formula & space group & system & method & remark & result \\
\hline
PbBAsO$_5$(10$\bar{1}$0) surface & #152 & from the bulk band edges & ML-DFT-HSE06 & - & valence band maximum below the vacuum level 8.60 eV \\
amorphous B$_{27}$Co$_{28}$Fe$_{45}$ & - & - & ML-DFT-r2SCAN & a learned potential made the glass & density ρ 7.56 g/cc \\
two-layer HfNbS$_4$ slab & - & - & ML-r2SCAN+rVV10 & this method failed a lab check & work of separation 0.325 J m-2 \\
amorphous Ge$_4$Si$_{20}$Te$_{76}$ & - & - & ML-r2SCAN with HSE06's shift & a learned potential made the glass; this method failed a lab check & predicted band gap energy by the Tauc method 0.88 eV \\
Cu$_2$CdSiO$_4$ & #8 & - & ML-DFT-r2SCAN & - & conduction-band effective mass 0.57 m_0 \\
Ca$_2$Pt$_2$In & #194 & - & ML-DFT-r2SCAN & - & ΔH$_f$ -0.92 eV per atom \\
CdS–Al$_{0.3125}$Ga$_{0.6875}$As$_{0.25}$Sb$_{0.75}$ heterointerface, strained to ZnSe$_{0.3125}$Te$_{0.6875}$ (110) & - & - & ML-HSE06+SOC & this method failed a lab check & valence band offset (CdS relative to Al$_{0.3125}$Ga$_{0.6875}$As$_{0.25}$Sb$_{0.75}$) -1.86 eV \\
barium monoaluminate & #225 & - & ML-DFT-r2SCAN & - & direction-averaged coefficient of linear thermal expansion (CLTE) at 300 K 5.0 ppm/K \\
Rb$_3$In$_3$Zn$_4$(10$\bar{1}$1) surface & #164 & - & ML-DFT (LDA) & - & work function Φ 2.81 eV \\
two-layer CoPdSe$_4$ slab & - & - & ML-r2SCAN+rVV10 & this method failed a lab check & work of separation 0.651 J m-2 \\
Sn$_{15}$ScS$_{32}$ & #79 & - & ML-DFT-HSE06 & - & predicted band gap 0.00 eV \\
SrHgAs2O5 & C2 & - & ML-DFT-r2SCAN & - & Tr(κ$_L$)/3 of the isotopically pure material at 300 K (BTE, r2SCAN functional) 1.29 W/m-K \\